Crystal & Space group & Theory & G-modulus [GPa] \\
\hline
MoPd$_{6}$Pt$_{2}$ & C2/m, no. 12 & ML-DFT-r2SCAN & 79 \\